ML estimates for possibly hypothetical materials (not calculations)

We ran ML-r2SCAN+rVV10 on BL GaSnTe (remark: this method failed a lab check) and found that its separation energy per unit area is 0.243 J/m2. When orthorhombic ZnGa2SiN4 in Pmn2_1 is calculated with ML-r2SCAN meta-GGA, the electronic contribution to the dielectric constant is 5.03. When orthorhombic AgNpSbS4 in Imma is calculated with ML-r2SCAN+rVV10, the enthalpy of formation is -0.91 eV per atom. We ran ML-r2SCAN meta-GGA on crystalline TiZrN2 on top of amorphous SiO2 (remark: a learned potential made the glass; this method failed a lab check) and found that its Φm,eff is 3.27 eV. When BiOBr monolayer/Os(10-10) is calculated with ML-r2SCAN+rVV10, the energy per unit area to separate the interface into unrelaxed slabs is 0.64 J/m2. We ran ML-r2SCAN+rVV10 on the ZrSe2(0001) (P-3m1)/HfC(100) (Fm-3m) interface (remark: this method failed a lab check) and found that its work of separation per unit area is 0.65 J/m2. When a N dopant on an O site in monoclinic Sr3Nb4O8Te in P2_1/c (in the growth that favours it most) is calculated with ML-r2SCAN with HSE06 band edges (remark: further charges may be stable), the formation energy with the Fermi level at midgap is 0.13 eV. We ran ML-r2SCAN and r2SCAN+rVV10 on triclinic magnesium cadmium zinc sulfide (Mg2CdZn2S5) in P1 and found that its low-frequency dielectric constant is 7.6. We ran ML-r2SCAN+rVV10 on glassy Mg0.81Si0.19Ox (remark: a learned potential made the glass) and found that its E is 119 GPa. We ran ML-r2SCAN meta-GGA on glassy In0.5Si0.25Zn0.19Ga0.06Ox (remark: a learned potential made the glass) and found that its dielectric constant κ (static) is 11.9. When Fd-3m ZrW2(111) on R-3 CaSnF6(01-12) is calculated with ML-r2SCAN+rVV10 (remark: this method failed a lab check), the work of separation per unit area is 3.11 J/m2. When trigonal LaGaTeO6 in P-31c is calculated with ML-r2SCAN+rVV10, the modulus of elasticity in shear is 61 GPa. When FrTlH in R-3m is calculated with ML-r2SCAN+rVV10, the enthalpy of formation is -0.15 eV per atom. When orthorhombic SbO2 in Pnna is calculated with ML-r2SCAN+D4, the enthalpy of formation is -1.49 eV per atom. When a P vacancy in trigonal LiScP2Se6 in P-31c is calculated with ML-r2SCAN+rVV10 with HSE06 band edges (remark: further charges may be stable), the (-/0) CTL above the VBM is 1.55 eV. When trigonal intermetallic Pt2CuSn2 in P-3m1 is calculated with ML-r2SCAN+rVV10, the predicted band gap Eg is 0.00 eV. When RuRe on top of amorphous Al2O3 is calculated with ML-r2SCAN meta-GGA (remark: a learned potential made the glass; this method failed a lab check), the Φm,eff is 4.40 eV. We ran ML-HSEsol on cubic Si31S33 in P-43m and found that its enthalpy of formation is -0.41 eV per atom. We ran ML-r2SCAN+rVV10 with HSE06 band edges on BeO(11−20) with an Ir(111) overlayer and found that its φBn is 5.76 eV. When largely disordered ScW on top of amorphous ZrO2 is calculated with ML-r2SCAN meta-GGA (remark: a learned potential made the glass), the work per unit area to separate the interface without relaxation is 4.88 J/m2. We ran ML-r2SCAN meta-GGA on rhombohedral SrCa4Co2As6Pt2 in R3 and found that its predicted band gap Eg is 0.00 eV. When hexagonal strontium iridium boride (Sr2Ir7B3) in P6/mmm is calculated with ML-r2SCAN meta-GGA, the free-carrier plasma frequency is 3.45 eV. When tetragonal NaCu2GeSe4 in I-42m is calculated with ML-r2SCAN+rVV10, the enthalpy of formation is -0.44 eV per atom. When N on Te's site in Mg3TeO6 in R-3 (in the growth that favours it most) is calculated with ML-r2SCAN with HSE06 band edges (remark: further charges may be stable), the formation energy with the Fermi level at midgap is 6.82 eV.